SrGaO(BO3) (Pmmn) by ML-r2SCAN => B0 82 GPa